Surrogate-model predictions for real and hypothetical materials (not first-principles results)

Calculations on a Se-site vacancy (V_Se) in MgHgSe₂ (Cm) (at the allowed chemical potentials that minimize its formation energy) with ML-r²SCAN+rVV10 with HSE06 band edges (remark: further charges may be stable) yield a midgap formation energy of 1.36 eV.

With ML-r²SCAN+rVV10 with HSE06 band edges, we obtain for La incorporated on the Mn sublattice (La_Mn) in Mn₃CdS₄ (I4̄2m) (at the allowed chemical potentials that minimize its formation energy) (remark: further charges may be stable) a midgap formation energy of 1.24 eV.

Calculations on the In self-interstitial (Inᵢ) in Mg₇Be₈InS₁₆ (P4̄) (at the allowed chemical potentials that minimize its formation energy) with ML-r²SCAN+rVV10 with HSE06 band edges (remark: further charges may be stable) yield a midgap formation energy of 2.85 eV.

With ML-r²SCAN with HSE06 band edges, we obtain for an O-site vacancy (V_O) in La₆TeO₁₂ (R3̄) (at the allowed chemical potentials that minimize its formation energy) (remark: further charges may be stable) a midgap formation energy of 1.49 eV.

Calculations on O vacancy in AlCrO4F (P4122) (in the growth that favours it most) with ML-r²SCAN with HSE06 band edges (remark: further charges may be stable) yield a midgap formation energy of 1.40 eV.

Calculations on In incorporated on the Sn sublattice (In_Sn) in tin niobate (SnNb₂O₆) (C2/c) (at the allowed chemical potentials that minimize its formation energy) with ML-r²SCAN with HSE06 band edges (remark: further charges may be stable) yield a midgap formation energy of 0.98 eV.

With ML-r²SCAN+rVV10 with HSE06 band edges, we obtain for Sn incorporated on the As sublattice (Sn_As) in Ba₂AgAs (P2/m) (at the allowed chemical potentials that minimize its formation energy) (remark: further charges may be stable) a midgap formation energy of 0.75 eV.

Calculations on interstitial H (Hᵢ) in Y₂OS₂ (P2₁/c) (at the allowed chemical potentials that minimize its formation energy) with ML-r²SCAN with HSE06 band edges (remark: further charges may be stable) yield a midgap formation energy of 1.60 eV.

With ML-r²SCAN with HSE06 band edges, we obtain for Mg on Cu's site in CuInS2 (I-42d) (in the growth that favours it most) (remark: further charges may be stable) a midgap formation energy of 0.06 eV.

With ML-r²SCAN with HSE06 band edges, we obtain for Co on Ni's site in ZrNi7MoO12 (P21/m) (in the growth that favours it most) (remark: further charges may be stable) a midgap formation energy of 0.04 eV.

With ML-r²SCAN with HSE06 band edges, we obtain for Rh on Te's site in Bi3(TeO6)(BO3) (P63) (in the growth that favours it most) (remark: further charges may be stable) a midgap formation energy of 1.08 eV.

With ML-r²SCAN+rVV10 with HSE06 band edges, we obtain for the Se self-interstitial (Seᵢ) in Ga₄Se₃S (P6₃mc) (at the allowed chemical potentials that minimize its formation energy) (remark: further charges may be stable) a midgap formation energy of 1.95 eV.

Calculations on La incorporated on the Sr sublattice (La_Sr) in Sr₂Zn₂O₂SeS (P3m1) (at the allowed chemical potentials that minimize its formation energy) with ML-r²SCAN with HSE06 band edges (remark: further charges may be stable) yield a midgap formation energy of -0.29 eV.

With ML-r²SCAN with HSE06 band edges, we obtain for interstitial H (Hᵢ) in Zn₄BeS₅ (I4̄m2) (at the allowed chemical potentials that minimize its formation energy) (remark: further charges may be stable) a midgap formation energy of 2.29 eV.

With ML-r²SCAN with HSE06 band edges, we obtain for a vanadium antisite on the Tc site in Y₇V₈TcO₃₂ (I4̄) (at the allowed chemical potentials that minimize its formation energy) (remark: further charges may be stable) a midgap formation energy of 0.15 eV.

Calculations on Cl incorporated on the O sublattice (Cl_O) in benitoite-type BaSi₄O₉ (at the allowed chemical potentials that minimize its formation energy) with ML-r²SCAN with HSE06 band edges (remark: further charges may be stable) yield a midgap formation energy of 2.38 eV.

With ML-r²SCAN with HSE06 band edges, we obtain for interstitial H in PtSi3As2 (P1) (in the growth that favours it most) (remark: further charges may be stable) a midgap formation energy of 1.33 eV.

With ML-r²SCAN with HSE06 band edges, we obtain for a Sc-site vacancy (V_Sc) in Sc₃LiGeS₇ (P6₃) (at the allowed chemical potentials that minimize its formation energy) (remark: further charges may be stable) a midgap formation energy of 1.68 eV.

Calculations on Tl vacancy in TlRh5S8 (C2/m) (in the growth that favours it most) with ML-r²SCAN+rVV10 with HSE06 band edges (remark: further charges may be stable) yield a midgap formation energy of 0.32 eV.

With ML-r²SCAN with HSE06 band edges, we obtain for a Ge antisite on the Cu site (Ge_Cu) in Cu₄GeP₈ (I4₁/a) (at the allowed chemical potentials that minimize its formation energy) (remark: further charges may be stable) a midgap formation energy of 1.40 eV.

Calculations on Bi incorporated on the Sc sublattice (Bi_Sc) in YSc₃O₆ (Ia3̄) with an ML model of the study of a defect (r²SCAN, against HSE06's band edges) (remark: further charges may be stable) yield a defect formation energy for a midgap Fermi level, minimized over the allowed atomic chemical potentials of 1.17 eV.

With ML-r²SCAN with HSE06 band edges, we obtain for a S-site vacancy (V_S) in Li₂YAlS₄ (I4̄2m) (at the allowed chemical potentials that minimize its formation energy) (remark: further charges may be stable) a midgap formation energy of 0.86 eV.

Calculations on As incorporated on the N sublattice (As_N) in strontium carbodiimide (SrCN₂) (R3̄m) (at the allowed chemical potentials that minimize its formation energy) with ML-r²SCAN with HSE06 band edges (remark: further charges may be stable) yield a midgap formation energy of 2.33 eV.

With ML-r²SCAN with HSE06 band edges, we obtain for O on P's site in InAl3P4 (P-43m) (in the growth that favours it most) (remark: further charges may be stable) a midgap formation energy of 2.60 eV.